Surrogate-model predictions

{"formula": "film of cubic SrO(100) on chalcopyrite MgGeP2(001)", "xc": "ML-predicted r2SCAN+rVV10", "interfacial work of separation [J/m^2]": 0.7}
{"formula": "film of tetragonal FePt(100) on cubic LaH2(110)", "xc": "ML-predicted r2SCAN+rVV10", "interfacial work of separation [J/m^2]": 2.46}
{"formula": "film of rhombohedral KLaTe2(10-14) on orthorhombic Ag3PS4(100)", "xc": "ML-predicted r2SCAN+rVV10", "interfacial work of separation [J/m^2]": 0.59}
{"formula": "Sr-terminated cubic perovskite-structured SrMoO3(001)–Pt(111) interface", "xc": "ML-predicted r2SCAN+rVV10", "remark": "this method has passed no lab check, and failed one on pairs that react", "interfacial work of separation [J/m^2]": 1.99}
{"formula": "film of cubic HfW2(100) on cubic Cs2SnCl6(111)", "xc": "ML-predicted r2SCAN+rVV10", "remark": "this method failed a lab check: work of separation", "interfacial work of separation [J/m^2]": 1.73}
{"formula": "Cmcm NiB(010) on R-3m KErTe2(10-14)", "xc": "ML-predicted r2SCAN+rVV10", "remark": "this method failed a lab check: work of separation", "interfacial work of separation [J/m^2]": 0.93}
{"formula": "film of cubic Na2S(111) on hexagonal AlN(10-10)", "xc": "ML-predicted r2SCAN+rVV10", "interfacial work of separation [J/m^2]": 0.87}
{"formula": "film of hexagonal Pr(0001) on hexagonal MoS2(0001)", "xc": "ML-predicted r2SCAN+rVV10", "remark": "this method failed a lab check: work of separation", "interfacial work of separation [J/m^2]": 1.43}
{"formula": "film of rhombohedral KYS2(0001) on α-ZnAl2S4(111)", "xc": "ML-predicted r2SCAN+rVV10", "interfacial work of separation [J/m^2]": 0.93}
{"formula": "film of perovskite LaRhO3(100) on cubic ZnS(110)", "xc": "ML-predicted r2SCAN+rVV10", "interfacial work of separation [J/m^2]": 1.49}
{"formula": "film of hexagonal Ru2B3(10-10) on hexagonal Cd(10-11)", "xc": "ML-predicted r2SCAN+rVV10", "interfacial work of separation [J/m^2]": 2.37}
{"formula": "film of tetragonal Nb3Si(100) on fcc Cu(110)", "xc": "ML-predicted r2SCAN+rVV10", "interfacial work of separation [J/m^2]": 3.69}